ML-r2SCAN+rVV10 gives Li(110) on a B2O3(01−11) substrate (remark: this method failed a lab check) a work of separation of 0.56 J m⁻².
ML-r2SCAN+rVV10 predicts that Au4Cu3Lu3 (I-43d, cubic) has a bulk modulus K of 122 GPa.
ML-GGA-PBEsol predicts that AlCdLa (C2/m, monoclinic) has an enthalpy of formation of -0.42 eV atom⁻¹.
ML-r2SCAN meta-GGA gives a dilute Ba dopant in zinc (I41/amd, tetragonal) a solution energy relative to the elemental solute of 2.00 eV.
ML-r2SCAN meta-GGA predicts that As4BeCdSi2 (I-4, tetragonal) has an electronic part of the relative permittivity (εel) of 10.7.
ML-r2SCAN+rVV10 predicts that Ca3Cl10Fr4 (I4/mmm, tetragonal) has an estimated energy gap of 5.65 eV.
ML-r2SCAN meta-GGA gives a-HfSiO4 with a crystalline MoTiC2 overlayer (remark: a learned potential made the glass) a work of adhesion Wad for rigid separation of 0.83 J m⁻².
ML-HSE06 hybrid DFT gives the MgSbSe2 (112) surface (Pnma, orthorhombic) (from the bulk band edges) an ionization energy of 5.67 eV.
ML-r2SCAN meta-GGA gives Al2Ba2Te5 (C2/c, monoclinic) an electron effective mass of 0.82 m_e.
ML-r2SCAN+rVV10 predicts that a-B18.4W10.8Si3.6O67.2 (remark: a learned potential made the glass) has an E_form of -2.39 eV atom⁻¹.
ML-r2SCAN+U and HSE06 predicts that As3K2O24Sn4V3 (P4mm, tetragonal) has a static εr of 12.5.
ML-r2SCAN+rVV10 with HSE06 band edges predicts that a monoclinic MoO2(010) contact on ZnAl2Se4(100) (remark: this method failed a lab check) has an n-type Schottky barrier height of 1.81 eV.